{"formula": "Tl6C3Se3I2O4", "sg": "Cmce", "xc": "ML-r2SCAN+rVV10", "mean electron mass [m_e]": 0.76}